These notes report only estimates from a machine-learned model of what the named methods would give, not calculations or measurements. Some random noise has been added.

Surrogate r²SCAN puts the interfacial segregation energy (energy at the preferred interface site, taking the semiconductor interior as zero) for the PtTe2/Si (110) interface with an extra Fe atom between lattice sites (remark: an idealized interface) at -1.28 eV.
For reference, the surrogate r²SCAN+rVV10 relaxed work of adhesion for a film of Cr (110) on Si2N2O (110) with N at a coverage of 0.83 ML at the interface (remark: this method failed its lab check) is 1.4 J m-2.
Note on the interface between Sb (0001) and RuB2 (110) containing C at an areal density of 11.4 nm^-2 (remark: this method has passed no lab check, and failed one on pairs that react): work of adhesion (energy per area to part the interface into relaxed surfaces, leaving the impurity where the energy is lower) with surrogate r²SCAN+rVV10 is 0.40 J m-2.
Going by surrogate HSE, the pair binding energy (energy cost of separating the pair) for neutral pair from neutral constituents for a silicon–oxygen defect pair (Si_Te–O_i) in zinc-blende cadmium telluride should be 2.8 eV.
Estimated interstitial trapping energy for the defect in α-germanium made by adding an interstitial Mo atom to the P2V cluster (remark: all defects neutral) (surrogate HSE): 3.6 eV.
Here the binding energy E_b for neutral defects (> 0 is attractive) for Cr on W's site next to Ge on W's site in 2H-WSe2 (P63/mmc) is given by surrogate HSE as about 0.1 eV.
Within surrogate r²SCAN+rVV10, the work of adhesion (energy per area to part the interface into relaxed surfaces, leaving the impurity where the energy is lower) for Fe (110) on Co-terminated CoSi (111) with C impurities at 9.0e14 cm⁻² trapped beneath the film (remark: this method has passed no lab check, and failed one on pairs that react) comes to about 2.47 J m-2.
Result for an overlayer of Tl (0001) on Ti2N (110) with 8.6e14 B atoms per square centimetre at the buried interface (remark: this method has passed no lab check, and failed one on pairs that react), surrogate r²SCAN+rVV10 level, interfacial work of separation: 1.9 J m-2.
Applied to a single F interstitial at the interface between EuSi2 and Si (110) (remark: an idealized interface), surrogate r²SCAN gives the interface segregation energy as -3.27 eV.
Density functional theory with surrogate r²SCAN+rVV10 puts the relaxed separation work (lower of the values for leaving the impurity on the film or on the substrate) for the interface between CuAu (101) and Ti-terminated TiB2 (0001) containing H at 10.5 atoms per nm² (remark: this method has passed no lab check, and failed one on pairs that react) at 2.0 J m-2.
With the surrogate r²SCAN functional, the segregation energy (final minus initial energy as the dopant leaves the semiconductor interior for the best interface site) for interstitial Ti at the interface that Si (001) forms with RhGe (remark: an idealized interface) works out to -2.0 eV.
Result for the Si vacancy adjacent to substitutional Mo on the Hf site in hafnon (HfSiO4), surrogate HSE level, association energy (neutral defects, energy released on pairing): about 3.4 eV.
The entry for Nb (110) in contact with SrO-terminated SrTiO3 (001) across an interface containing 11.2 atoms of H per square nanometre (remark: this method failed a lab check: a work of adhesion's change between two substrates) records the surrogate r²SCAN+rVV10 relaxed interfacial work of separation as 0.84 J m-2.
At the surrogate r²SCAN+rVV10 level, the impurity-modified work of separation for the Cu (001)/TaN-terminated Ta2N (-12-11) interface after the addition of 0.44 ML of H (remark: this method has passed no lab check, and failed one on pairs that react) is 2.1 J m-2.
The surrogate HSE number for the association energy for neutral defects (energy released on pairing) of the (B_i + Cd_Sc) complex in C-type scandia is 5.4 eV.
For reference, the surrogate r²SCAN solute segregation energy (energy with the dopant at its preferred interface site less that with it in the semiconductor) for a substitutional In atom in the interfacial region of ZrRh3/Si (001) (remark: an idealized interface) is about -1.7 eV.
The value we adopt for the surrogate r²SCAN interfacial segregation energy of a substitutional Bi atom at the junction of NiGe (MnP type) and SiGe (001) (remark: an idealized interface) is -1.0 eV.
Applied to a single B interstitial at the Pt/SiGe (110) interface (remark: an idealized interface), surrogate r²SCAN gives the bulk-to-interface segregation energy as -2.1 eV.
